Task: estimate the ML-r2SCAN result for HfZrMgOx glass (Hf:Zr:Mg = 63:25:12) (remark: a learned potential made the glass).
Answer: static k value 20

Task: estimate the ML-r2SCAN result for CaAlZnOx glass (Ca:Al:Zn = 45:43:12) (remark: a learned potential made the glass).
Answer: static k value 11

Q: What does ML-r2SCAN give for TaScOx glass (Ta:Sc = 90:10) (remark: a learned potential made the glass)?
A: The static k value is 19.

Q: What does ML-r2SCAN give for AlBaPOx glass (Al:Ba:P = 62:30:8) (remark: a learned potential made the glass)?
A: The static k value is 10.

Q: What does ML-r2SCAN give for amorphous B28Se59Te13 (remark: a learned potential made the glass)?
A: The static k value is 9.

Q: What does ML-r2SCAN give for NbBiTiOx glass (Nb:Bi:Ti = 51:37:12) (remark: a learned potential made the glass)?
A: The static k value is 28.

Q: What does ML-r2SCAN give for amorphous Co60Si17Al15Ti8 oxide (remark: a learned potential made the glass)?
A: The static k value is 11.

Task: estimate the ML-r2SCAN result for Al–As–Se glass (19 at.% Al, 7 at.% As and 74 at.% Se) (remark: a learned potential made the glass).
Answer: static k value 9

Q: What does ML-r2SCAN give for GeAsSe glass (atomic ratio Ge:As:Se = 40:20:40) (remark: a learned potential made the glass)?
A: The static k value is 17.

Task: estimate the ML-r2SCAN result for amorphous Bi52Sn48 oxide (remark: a learned potential made the glass).
Answer: static k value 21

Q: What does ML-r2SCAN give for Sb–Te–Se glass (8 at.% Sb, 27 at.% Te and 65 at.% Se) (remark: a learned potential made the glass)?
A: The static k value is 21.

Task: estimate the ML-r2SCAN result for ZnZrInOx glass (Zn:Zr:In = 49:34:17) (remark: a learned potential made the glass).
Answer: static k value 18